Neither calculated nor measured, every value below is a machine-learned model's estimate of what the named method would find. Some random noise has been added.

For a system consisting of the Al(111)-on-MgB-ended MgB<sub>2</sub>(10-14) (aluminium diboride structure) interface carrying 3.9 C atoms per square nanometre (remark: this method has passed no lab check, and failed one on pairs that react), the ML-r2SCAN+rVV10 relaxed interfacial work of separation is 2.2 J/m².
The ML-r2SCAN+rVV10 work of separation (relaxed separated slabs minus the joined interface, per unit area, with the impurity on its preferred side) for the Ga(010)/CoSi(001) (FeSi structure) boundary decorated with 11.5 atoms/nm² of F (remark: this method has passed no lab check, and failed one on pairs that react) is 1.4 J/m².
The ML-r2SCAN+rVV10 data give the relaxed interfacial work of separation for the Rh(111)/ZrO<sub>2</sub>(-111) (baddeleyite structure) junction incorporating C impurities at 3.8e14 cm⁻² (remark: this method failed a lab check: a work of adhesion's change between two substrates) as about 1.2 J/m².
The ML-DFT (r2SCAN) prediction for the work of adhesion (energy per area to part the interface into relaxed surfaces, leaving the impurity where the energy is lower) of the Cd(0001)-on-MoSi<sub>2</sub>(110) (molybdenum disilicide structure) interface carrying B at a coverage of 0.57 ML (remark: not checked against measurements) is about 1.29 J/m².
The ML-DFT (r2SCAN) value of the separation energy per unit area (after relaxation, impurity kept on the side that minimizes the energy) for Rh(111) on Ga<sub>2</sub>O<sub>3</sub>(100) (β-gallia structure) with Si at 0.61 monolayer coverage where the two meet (remark: not checked against measurements) is 0.04 J/m².
At the ML-DFT (r2SCAN) level, the relaxed work of separation (cost per unit area of detaching the film, with the impurity on the more favourable face) for Hf(0001) on ZrO<sub>2</sub>(210) (polar orthorhombic hafnia structure) with Cl at an areal density of 9.5 nm^-2 trapped beneath the film (remark: not checked against measurements) is about 0.1 J/m².
System: the interface between Sn(100) and Al-ended V<sub>2</sub>AlC(0001) (211 MAX structure) containing a sheet density of 8.7e14 O atoms per cm² (remark: this method has passed no lab check, and failed one on pairs that react); functional: ML-r2SCAN+rVV10; work of separation: 0.69 J/m².
Entry for NiSi(111) (MnP structure) covered first with Cl at 0.44 monolayer coverage and then with NiAl(110) (remark: not checked against measurements): ML-DFT (r2SCAN) impurity-modified work of separation = 0.2 J/m².
